Predictions of a model fitted to DFT for known or invented materials:

When Fr4Ca4Sc3AlF24 [Pmc21] is calculated with ML-r2SCAN + SOC, the conduction band spin-splitting energy is 0.0 meV. When bismuth(III) iodide [Pc] is calculated with ML-r2SCAN + SOC, the conduction band spin-splitting energy is 59.4 meV. When InBaAsSe [Pmc21] is calculated with ML-r2SCAN + SOC, the conduction band spin-splitting energy is 0.1 meV. When NaLiGeF6 [P312] is calculated with ML-r2SCAN + SOC, the conduction band spin-splitting energy is 0.0 meV. We ran ML-r2SCAN + SOC on K4As2AtHF12 [P1] and found that its conduction band spin-splitting energy is 2.9 meV. When V2AlK3O8 [P21/m] is calculated with ML-r2SCAN + SOC, the conduction band spin-splitting energy is 0.0 meV. We ran ML-r2SCAN + SOC on Pb2AgCsCl6 [R3] and found that its conduction band spin-splitting energy is 157.0 meV. When C15H20P2O3 [Cc] is calculated with ML-r2SCAN + SOC, the conduction band spin-splitting energy is 0.0 meV.